# Properties predicted by machine learning for materials that may not exist

Calculations on rhombohedral PrAu3Al7 [R-3c] with ML-r2SCAN (remark: 4f levels left out) yield an estimated E$_g$ (with SOC) of 0.00 eV.
With ML-r2SCAN+rVV10, we obtain for rhombohedral PbAt$_2$ [R$\bar{3}$m] an estimated E$_g$ (with SOC) of 0.67 eV.